Predictions of a model fitted to DFT (not simulated directly)

[ML-DFT-r2SCAN] Ca₃Co₃Mg [Cmcm]: reflectance at 450 nm = 52 %
[ML-DFT-r2SCAN] CaNiPdGa [F-43m]: reflectance at 450 nm = 51 %